# Learned estimates of DFT results

| Compound | Space group | Case | Functional | Remark | Result |
|---|---|---|---|---|---|
| Ba2Sr2CaZnPt2 | R3m | - | ML-r2SCAN | - | highest plasma frequency 2.13 eV |
| rhombohedral NbTa<sub>2</sub>Sb<sub>3</sub>S<sub>3</sub> | R-3m, no. 166 | - | ML-r2SCAN | - | longitudinal sound speed 3.93 km/s |
| monoclinic Mg<sub>3</sub>AlInS<sub>6</sub> (magnesium aluminum indium sulfide) | C2/m, no. 12 | - | ML-r2SCAN | - | distance to the next valence band 0.032 eV |
| AgBiZn5 | C2/c | - | ML-r2SCAN | - | estimated band gap with spin-orbit coupling 0.00 eV |
| ZrTi2Nb3IrPt2 | I41md | - | ML-r2SCAN | - | interband ε2 (0.5 eV) 85 |
| monoclinic Sr<sub>2</sub>CrNbO<sub>6</sub> (strontium chromium niobium oxide) | C2/m, no. 12 | (10-1)-oriented surface | ML-r2SCAN+U | - | estimated gap at face 1.80 eV |
| orthorhombic CaZrTe<sub>3</sub> (calcium zirconium telluride) | Pnma, no. 62 | Va<sub>Zr</sub>, in the growth that favours it most | ML-r2SCAN with HSE06 band edges | further charges may be stable | formation energy with Fermi level at valence band top (charge -1) 2.11 eV |
| SrRh2(P2O7)2 | P-1 | - | ML-r2SCAN | - | estimated gap slope with log volume -2.80 eV |
| CaAl4V3O4(BO3)4 | Pm | - | ML-r2SCAN+U | - | volume 9.65 Å³ per atom |
| trigonal NbSrSbO<sub>6</sub> | P-31c, no. 163 | - | ML-r2SCAN | - | hole Frohlich coupling 6.5 |
| monoclinic BaPd<sub>2</sub>F<sub>8</sub> (barium palladium fluoride) | C2/m, no. 12 | (010)-oriented surface | ML-r2SCAN | - | estimated gap at face 1.19 eV |
| trigonal ZnBaF<sub>6</sub> (zinc barium fluoride) | P312, no. 149 | - | ML-r2SCAN | - | hole mass (in the ab plane) 11.4 m_e |
| Ga5Sb2 | C2/m | - | ML-r2SCAN | - | reflectance (450 nm) 70.6 % |
| trigonal Y<sub>2</sub>O<sub>3</sub> (yttrium oxide) | P-3m1, no. 164 | vanadium substituting for yttrium, in the growth that favours it most | ML-r2SCAN with HSE06 band edges | further charges may be stable | formation energy with Fermi level at valence band top (charge +2) -3.81 eV |
| rhombohedral AgNb<sub>4</sub>S<sub>8</sub> (silver niobium sulfide) | R3m, no. 160 | - | ML-r2SCAN+rVV10 | - | states at the Fermi level 0.449 per eV per atom |
| triclinic Ga<sub>2</sub>BaGeS<sub>6</sub> | P1, no. 1 | - | ML-HSE06 | - | estimated least direct gap with spin-orbit coupling 3.76 eV |
| trigonal NiTlClO<sub>6</sub> | P312, no. 149 | - | ML-r2SCAN | - | distance to the next valence band 0.025 eV |
| orthorhombic Bi<sub>2</sub>Nb<sub>4</sub>O<sub>13</sub> (bismuth niobium oxide) | Cmc2<sub>1</sub>, no. 36 | - | ML-r2SCAN+rVV10 | - | distance to the next conduction band 0.01 eV |
| hexagonal ScNiMg intermetallic | P-62m, no. 189 | - | ML-r2SCAN | - | transverse sound speed 2.32 km/s |
| triclinic Ba<sub>3</sub>Sr<sub>2</sub>ZrPd intermetallic | P1, no. 1 | - | ML-r2SCAN+rVV10 | - | permittivity at 633 nm (ε1) -4.7 |
| trigonal SrNiNbSn<sub>2</sub> intermetallic | P31m, no. 157 | - | ML-r2SCAN | - | reflectance (450 nm) 44.3 % |
| Ni<sub>3</sub>Si (111) [Pm-3m]/Li<sub>3</sub>As (0001) [P6<sub>3</sub>/mmc] stack | - | - | ML-r2SCAN+rVV10 | - | interface dipole 2.83 eV |
| YCu3O4 | Pm-3n | - | ML-r2SCAN | - | wavelength (dip in reflectance) 679 nm |
| LaAuTa | Pnma | - | ML-r2SCAN | - | permittivity at 633 nm (ε2) 22.0 |